Surrogate-model predictions

tetragonal TiAl$_3$ (001)/orthorhombic ZrPtGe (100) / surrogate r²SCAN+rVV10 / work of separation 3.79 J/m²
tetragonal Zr$_2$Ni (110)/B2 YAg (111) / surrogate r²SCAN+rVV10 / work of separation 3.31 J/m²
cubic YMg (100)/fcc Ag (110) / surrogate r²SCAN+rVV10 / work of separation 2.48 J/m²
P4/mmm CoPt(101) on P4/mbm Nb3B2(111) / surrogate r²SCAN+rVV10 / work of separation 4.6 J/m²
tetragonal Hf$_2$Si (001)/orthorhombic InI (010) / surrogate r²SCAN+rVV10 (remark: this method failed a lab check: work of separation) / work of separation 1.79 J/m²
perovskite YScO$_3$ (001)/cubic ZnAl$_2$O$_4$ (110) / surrogate r²SCAN+rVV10 / work of separation 2.82 J/m²
fcc Al (110)/B2 YAg (100) / surrogate r²SCAN+rVV10 / work of separation 2.49 J/m²
B2 TiTc (100)/CrB-type TaB (111) / surrogate r²SCAN+rVV10 / work of separation 5.6 J/m²
rhombohedral BaSnF6(10-10) covered by cubic Ir(100) / surrogate r²SCAN+rVV10 (remark: this method failed a lab check: work of separation) / work of separation 0.42 J/m²
Pm-3m TiRu(100) on P4/nmm SnO(001) / surrogate r²SCAN+rVV10 (remark: this method failed a lab check: work of separation) / work of separation 1.92 J/m²
triclinic HfZrO$_4$ (001) [baddeleyite (001)]/α-CdP$_2$ (010) / surrogate r²SCAN+rVV10 / work of separation 0.65 J/m²
cubic LaNi$_2$ (110)/rhombohedral MoB$_2$ (01$\bar{1}$2) / surrogate r²SCAN+rVV10 / work of separation 3.72 J/m²
tetragonal Mo$_5$Si$_3$ (110)/orthorhombic LaRh (111) / surrogate r²SCAN+rVV10 / work of separation 2.99 J/m²
fcc Rh (100)/rhombohedral La$_4$Ti$_3$O$_{12}$ (10$\bar{1}$4) / surrogate r²SCAN+rVV10 (remark: this method failed a lab check: work of separation) / work of separation 1.44 J/m²
tetragonal Pd$_4$S (100)/hexagonal MoN (10$\bar{1}$1) / surrogate r²SCAN+rVV10 / work of separation 3.09 J/m²
TiN (001)/La$_2$SiO$_5$ ($\bar{1}$01) / surrogate r²SCAN+rVV10 (remark: this method failed a lab check: a work of adhesion's change between two substrates) / work of separation 1.05 J/m²